| Compound | Method | Remark | Zero-frequency dielectric constant |
|---|---|---|---|
| amorphous Ge40Si30W24Ga6 oxide | ML-r²SCAN | a learned potential made the glass | 5.88 |
| amorphous Fe46Zr34Y20 oxide | ML-r²SCAN | a learned potential made the glass | 19.5 |
| glassy B–S (37 at.% B and 63 at.% S) | ML-r²SCAN | a learned potential made the glass | 5.62 |
| glassy boron tantalum oxide (Ta/(B+Ta) = 0.44) | ML-r²SCAN | a learned potential made the glass | 9.9 |
| amorphous B44La38Ca18 oxide | ML-r²SCAN | a learned potential made the glass | 14.5 |
| glassy AlSiBON (17.9 at.% Al, 17.1 at.% Si, 5.7 at.% B, 39.2 at.% O and 20.2 at.% N) | ML-r²SCAN | a learned potential made the glass | 7.10 |
| amorphous Al31Zn29B24Ca16 oxide | ML-r²SCAN | a learned potential made the glass | 9.0 |
| amorphous Sn88Si12 oxide | ML-r²SCAN | a learned potential made the glass | 13.5 |
| amorphous In83Zn11Sn6 oxide | ML-r²SCAN | a learned potential made the glass | 15.9 |
| glassy Ge–Sb–Te–S (21 at.% Ge, 26 at.% Sb, 28 at.% Te and 25 at.% S) | ML-r²SCAN | a learned potential made the glass | 29.5 |
| glassy aluminum strontium oxide (Sr/(Al+Sr) = 0.36) | ML-r²SCAN | a learned potential made the glass | 9.9 |
| glassy AlHfON (32.5 at.% Al, 7.6 at.% Hf, 51.5 at.% O and 8.4 at.% N) | ML-r²SCAN | a learned potential made the glass | 11.0 |
| glassy gallium tin zinc oxide (Sn/(Ga+Sn+Zn) = 0.16, Zn/(Ga+Sn+Zn) = 0.06) | ML-r²SCAN | a learned potential made the glass | 12.1 |
| amorphous Hf34Ta27Fe24Zr15 oxide | ML-r²SCAN | a learned potential made the glass | 19.0 |
| Zr0.94Ge0.06O1.45N0.36 glass | ML-r²SCAN | a learned potential made the glass | 25.6 |
| amorphous Ta67Fe33 oxide | ML-r²SCAN | a learned potential made the glass | 18.1 |
| glassy yttrium bismuth hafnium lanthanum oxide (Bi/(Y+Bi+Hf+La) = 0.3, Hf/(Y+Bi+Hf+La) = 0.24, La/(Y+Bi+Hf+La) = 0.1) | ML-r²SCAN | a learned potential made the glass | 21.9 |
| glassy hafnium lanthanum tantalum yttrium oxide (La/(Hf+La+Ta+Y) = 0.28, Ta/(Hf+La+Ta+Y) = 0.09, Y/(Hf+La+Ta+Y) = 0.07) | ML-r²SCAN | a learned potential made the glass | 21.0 |
| amorphous Fe70Si20Mg10 oxide | ML-r²SCAN | a learned potential made the glass | 11.2 |
| glassy silicon aluminum titanium oxide (Al/(Si+Al+Ti) = 0.19, Ti/(Si+Al+Ti) = 0.09) | ML-r²SCAN | a learned potential made the glass | 4.84 |
| glassy zinc tin potassium oxide (Sn/(Zn+Sn+K) = 0.33, K/(Zn+Sn+K) = 0.11) | ML-r²SCAN | a learned potential made the glass | 13.2 |
| amorphous Si63Mg21B16 oxynitride with 20% N | ML-r²SCAN | a learned potential made the glass | 5.87 |
| glassy silicon zinc aluminum oxide (Zn/(Si+Zn+Al) = 0.27, Al/(Si+Zn+Al) = 0.11) | ML-r²SCAN | a learned potential made the glass | 5.86 |
| glassy tantalum scandium oxide (Sc/(Ta+Sc) = 0.07) | ML-r²SCAN | a learned potential made the glass | 18.9 |